# Approximate values from a learned model (not calculations)

With ML-r2SCAN meta-GGA, we obtain for a crystalline BeCr electrode on a-HfO2 (remark: a learned potential made the glass; this method failed a lab check) an effective work function of 3.91 eV.

With ML-r2SCAN meta-GGA, we obtain for a Ru3Os electrode on a-SiO2 (remark: a learned potential made the glass; this method failed a lab check) an effective work function of 4.41 eV.